Values estimated by a neural network (not first-principles results).

According to ML-r²SCAN on a learned potential's paths, N vacancy migration in hexagonal RuN [P-6m2, hexagonal] (path: the easiest) has a diffusion energy barrier of 1.98 eV.
At the ML-r²SCAN+rVV10 with HSE06 band edges level, HfS<sub>2</sub>(0001) (P-3m1) covered by Ac(100) (Fm-3m) (remark: this method failed a lab check) shows an n-type Schottky barrier of 0.23 eV.
At the ML-r2SCAN meta-GGA level, an amorphous SiO<sub>2</sub>–HfO<sub>2</sub> dielectric stack whose Ac–V–O interlayer contains 3.6×10¹⁴ cations per square centimetre (50% Ac and 50% V) (remark: a learned potential made the glass; this method failed a lab check; the HfO2 is largely crystalline) shows a threshold voltage shift ΔV<sub>th</sub> of -0.407 V.
At the ML-r2SCAN meta-GGA level, Ti3In on amorphous HfSiO4 (remark: a learned potential made the glass; this method failed a lab check) shows an EWF of 4.01 eV.
According to ML-HSE06 hybrid DFT, Si<sub>Se</sub> in monoclinic Cu<sub>2</sub>Al<sub>2</sub>SeS<sub>3</sub> [C2, monoclinic] (remark: further charges may be stable) has an ε(+/0) − E<sub>v</sub> of 0.56 eV.
At the ML-r2SCAN meta-GGA level, SmTc2Si2 [I4/mmm] (remark: 4f levels left out) shows an estimated VBM–CBM gap of 0.00 eV.
At the ML-r²SCAN+rVV10 level, Mg(0001) (P6<sub>3</sub>/mmc) deposited on AlAs(110) (F-43m) (remark: this method failed a lab check) shows a work of separation per unit area of 0.90 J m⁻².
According to ML-r2SCAN meta-GGA, a cubic MgRhSn(100) slab [F-43m, cubic] has a work function of 3.96 eV.
At the ML-r2SCAN meta-GGA level, the (131) surface of TiB [Cmcm] shows a work function of 3.40 eV.
At the ML-HSE06 hybrid DFT level, Na2LiCu3Pt3O12 [P-43m] shows an estimated VBM–CBM gap of 0.10 eV.
According to ML-r²SCAN+rVV10, CrB(010) (Cmcm) deposited on Si(100) (Fd-3m), fit 2 (remark: this method failed a lab check) has a work of separation per unit area of 3.96 J m⁻².
At the ML-r²SCAN+rVV10 level, amorphous (HfO<sub>2</sub>)<sub>0.53</sub>(MgO)<sub>0.365</sub>(In<sub>2</sub>O<sub>3</sub>)<sub>0.105</sub> (remark: a learned potential made the glass) shows a density (d) of 7.38 g cm⁻³.
According to ML-r2SCAN meta-GGA, crystalline PtOs on amorphous HfO2 with 7 O/nm² between them (remark: a learned potential made the glass) has an unrelaxed interfacial separation energy per unit area of 1.84 J m⁻².
According to ML-r2SCAN meta-GGA, MgNi2Zn3 [Cmcm] has a ΔE<sub>f</sub> of -0.20 eV per atom.
According to ML-r2SCAN meta-GGA, triclinic Cu<sub>2</sub>RhTaO<sub>6</sub> [P-1, triclinic] has a ΔE<sub>f</sub> of -1.55 eV per atom.
According to ML-r²SCAN with HSE06 band edges, S on Zn's site in Zn4CdS5 [I-4m2] (remark: further charges may be stable) has an ε(0/-) − E<sub>v</sub> of 1.95 eV.